The following values are all machine-learning estimates of the named functional's results, rather than calculations or measurements. Some random noise has been added.

Next is the chromium(110)/vanadium carbide (001) (rock salt type) interface after the addition of an amount of Cl equivalent to 2/3 ML (remark: not checked against measurements), where estimated r²SCAN puts the relaxed work of adhesion at 0.1 J/m².
The relaxed separation work (lower of the values for leaving the impurity on the film or on the substrate) for the nickel monoaluminide (110)/rhenium diboride (11-20) (rhenium diboride type) interface with 0.83 ML of O (remark: not checked against measurements), according to estimated r²SCAN, is 1.33 J/m².
System: an extra Al atom between lattice sites at the interface of YGa (relaxed from COD 2310244) on germanium(001) (remark: an idealized interface); functional: estimated r²SCAN; interface segregation energy: about -3.5 eV.
The estimated r²SCAN value of the relaxed separation energy per unit area for a layer of nickel monoaluminide (110) on a substrate of WSi-terminated pentatungsten trisilicide (110) (W5Si3 type) with 9.0 atoms of Cr per square nanometre sandwiched between them (remark: not checked against measurements) is about 2.73 J/m².
In this work, the E$_{bind}$ (positive if bound) for neutral defects for a defect pair of nitrogen at the oxygen position and iron at the germanium position (N$_\text{O}$–Fe$_\text{Ge}$) in quartz-type GeO$_{2}$ at the estimated HSE06 level is 2.47 eV.
Modelling an interface between La5Si3 and SiGe(001) containing Mn at an interstitial site (remark: an idealized interface) with estimated r²SCAN, one finds that the interfacial segregation energy (energy at the preferred interface site, taking the semiconductor interior as zero) is -1.9 eV.
Next is a single Pt interstitial at the buried interface of ScPd2Ga-covered silicon(001) (remark: an idealized interface), where estimated r²SCAN puts the interfacial dopant segregation energy at -2.05 eV.
[estimated r²SCAN] The interfacial dopant segregation energy for an extra W atom between lattice sites in the interfacial region of Ni2Ga3 (relaxed from COD 7221118)/germanium(001) (remark: an idealized interface) is -3.08 eV.
System: a complex of one vacancy and three S on adjoining lattice sites in Ge after capturing an extra Cr atom between lattice sites; functional: estimated HSE06; incremental binding energy (separate cluster and interstitial minus the combined complex, all neutral): about 1.88 eV.
Estimated Eb for neutral pair from neutral constituents (energy cost of separating the pair) for a vacancy of Si next to Nb on Si's site in Si2N2O (Cmc21) (estimated HSE06): 6.0 eV.
For the relaxed film-substrate work of separation of copper(111) on yttrium oxide (110) (bixbyite type) with Mg impurities at 1.1e15 cm⁻² where the two meet (remark: this method failed a lab check: a work of adhesion's change between two substrates), estimated r2SCAN+rVV10 yields 1.1 J/m².
In estimated r²SCAN, the impurity-modified work of separation associated with rhenium(0001) deposited over a sheet density of 4.5e14 H atoms per cm² on hafnium oxide (101) (tetragonal zirconia structure) (remark: not checked against measurements) is 0.7 J/m².
Property: binding energy (separated minus paired, all defects neutral); system: 1L tungsten disulfide containing the V_W defect and Cu at a site normally held by W as nearest neighbours; estimated HSE06 value: 0.41 eV.
According to estimated HSE06, the binding energy of the complex (positive means attraction) for neutral pair from neutral constituents for a pair made of interstitial Li and an O vacancy in bixbyite indium(III) oxide equals -0.4 eV.
In estimated r²SCAN, the segregation energy (best interface site versus semiconductor bulk, negative values favour pile-up) associated with Be at a site normally held by Si at the plane of contact between vanadium (bcc) and SiGe(110) (remark: an idealized interface) is -1.06 eV.
